The following values are all machine-learning estimates of the named functional's results, rather than calculations or measurements. Some random noise has been added.

According to surrogate HSE06, the pair binding strength (energy by which the neutral pair lies below its separate neutral constituents) for the nearest-neighbour configuration of substitutional Nb on the In site and an extra Co atom between lattice sites in bixbyite In2O3 equals -0.1 eV.
With exchange and correlation described by surrogate HSE06, the association energy (energy released on pairing, with all species neutral) for the nearest-neighbour pair of substitutional Zn on the Ge site and Co at a site normally held by Ge in Ge is -0.08 eV.
Using surrogate HSE06, we find that the binding energy (neutral pair relative to its separate neutral parts, positive if bound) for an interstitial Li atom as a nearest neighbour of one Si atom in place of a host Sc atom in bixbyite Sc2O3 is about 0.6 eV.
At the surrogate HSE06 level, the trap binding energy (last interstitial only, all species neutral, positive if trapped) for the C4V cluster in silicon with interstitial Li attached is 2.8 eV.
If you need the interfacial segregation energy for the amorphous Nb2O5/Si(001) heterointerface hosting the Nb_i defect (remark: an idealized interface; a learned potential made the glass), surrogate r2SCAN gives about -0.3 eV.
With the surrogate HSE06 functional, the neutral binding energy (referenced to the two isolated neutral defects, positive if pairing is favoured) for Be on the Zn sublattice next to Re at a site normally held by Zn in ZnTe works out to about 0.3 eV.
According to surrogate HSE06, the binding energy (separated minus paired, all defects neutral) for a pair of adjacent defects in Ge comprising an interstitial Pt atom and Li at an interstitial site equals 1.0 eV.
Within surrogate HSE06, the neutral-pair binding energy for a single N atom replacing As paired with an extra Zr atom between lattice sites at nearest-neighbour distance in zinc-blende GaAs comes to about 1.0 eV.
Estimated interstitial detachment energy (cost of moving the added interstitial far from the cluster, all species neutral) for the vacancy-dopant cluster Bi2V in silicon with one Ag atom in an interstitial position attached (surrogate HSE06): about 3.2 eV.
For the defect-pair binding energy of the Ge-on-Ga substitution and substitutional Te on the O site on neighbouring sites in InGaZnO4 (P2/m) (remark: all defects neutral), surrogate HSE06 yields -0.6 eV.
